Learned estimates of DFT results for real and hypothetical materials (not simulated directly).

ML-HSE06 run on Si2UTeO8 (space group P21/c) finished: index of refraction = 1.85
ML-r²SCAN run on MnSnTi₂ (space group No. 123) finished: elastic stiffness constant C44 = 74.4 GPa
ML-r²SCAN run on Al₃Cu₂Sr₂ (space group No. 12) finished: spectral position of the reflectivity minimum = 550 nm
ML-r²SCAN run on B₄NiTh (space group No. 230) finished: absorptive part ε2 of the interband dielectric function averaged from 800 to 2500 nm = 29.8